These calculated values have been blurred a little, so none is exact

The Sc-on-Si substitution next to a single Si vacancy in 4H-SiC was studied in approximate HSE06 (remark: Sc_Si–v_Si(-1) can rearrange into a lower defect; Sc_Si–v_Si(-2) can rearrange into a lower defect; Sc_Si–v_Si can rearrange into a lower defect), where its transition level above valence band (-1/-2) equals 2.07 eV.
Within approximate HSE06, the 1NN complex of a single Al vacancy with the Si-on-Al substitution in alpha-Al2O3 (remark: Si_Al–v_Al(+3) can rearrange into a lower defect; the host may rearrange around Si_Al–v_Al(+3); Si_Al–v_Al can rearrange into a lower defect; v_Al(+3) can rearrange into a lower defect; the host may rearrange around v_Al(+3); v_Al can rearrange into a lower defect) is found to have a complex binding energy with E_F at the valence band's top of -0.69 eV.
Within approximate HSE06, C on N's site next to Sn on Ga's site in α-GaN is found to have an association energy for C_N(0) + Sn_Ga(+1) → C_N–Sn_Ga(+1) of 0.52 eV.
Zr(i) in the +4 charge state in zinc-blende InP was studied in approximate r2SCAN, where its migration enthalpy (in all three dimensions) equals 2.03 eV.
The Y_Hf-Cu_i pair in monoclinic HfO2 [P21/c] was studied in approximate HSE06, where its location of ε(+1/0) above the valence band edge equals 2.75 eV.
Within approximate HSE06, Zn substituting for In beside a W atom occupying an In site in cubic In2O3 (remark: the host may rearrange around Zn_In(+1)) is found to have a binding energy when E_F lies at the host's own trapped hole's level of 0.31 eV.
Ga on Si's site next to Ga on Si's site in silicon was studied in approximate HSE06, where its binding energy (positive if they attract) (Ga_Si(-1) + Ga_Si(-1) → Ga_Si–Ga_Si(-2)) equals 0.02 eV.
The first-neighbour pair formed by a single N atom replacing O and N substituting for O in bixbyite Y2O3 was studied in approximate HSE06 (remark: N_O–N_O(+4) may not be converged; the host may rearrange around N_O–N_O(+4)), where its transition level for +4/+3 relative to the VBM equals 0.31 eV.
Ta replacing a Hf atom paired with an extra, interstitial O atom in HfZrO4 [Pc] (an ordered alloy) was studied in approximate HSE06, where its fixed-charge binding energy (q = -1) equals 0.24 eV.
Within approximate HSE06, B replacing an Al atom paired with Mg on the Al site in 2H-AlN is found to have a charge-neutral pair binding energy of 0.79 eV.
Within approximate HSE06, interstitial H directly beside a vacancy left by a missing N atom in BN [F-43m] (remark: v_N–H_i(-1) can rearrange into a lower defect; v_N–H_i can rearrange into a lower defect; v_N can rearrange into a lower defect) is found to have a charge-conserving binding energy for v_N(0) + H_i(-1) → v_N–H_i(-1) of 3.76 eV.
Within approximate HSE06, a nearest-neighbor pair of a Be vacancy and a vacant Be site in wurtzite BeO (remark: v_Be–v_Be can rearrange into a lower defect) is found to have an energy released by the reaction v_Be(0) + v_Be(0) → v_Be–v_Be(0) of 0.96 eV.
Substitutional C on the O site as a nearest neighbour of Ge at a site normally held by Ga in beta-Ga2O3 was studied in approximate HSE06 (remark: the host may rearrange around C_O–Ge_Ga(+7); C_O–Ge_Ga(+7) may not be converged; C_O(+5) may not be converged), where its binding energy for E_F pinned at the host's own trapped hole's level equals -0.68 eV.
Interstitial F next to interstitial F in CaF2 [Fm-3m] was studied in approximate HSE06, where its binding energy (positive if they attract) (F_i(-1) + F_i(-1) → F_i–F_i(-2)) equals -0.47 eV.
A complex of sulfur substituting for oxygen and interstitial copper in quartz (SiO2) [P3221] was studied in approximate HSE06 (remark: the host may rearrange around S_O–Cu_i(-1); the host may rearrange around Cu_i(-1)), where its Fermi-level-dependent binding energy at the conduction band's bottom equals 0.36 eV.
Within approximate HSE06, a vacant O site next to a vacancy on the O sublattice in rutile GeO2 is found to have a binding energy (positive if they attract) (v_O(0) + v_O(+2) → v_O–v_O(+2)) of 1.78 eV.